{"compound": "1L Bi2Se3/Sn(100)", "method": "ML-r2SCAN+rVV10", "rigid work of separation [J m-2]": 0.40}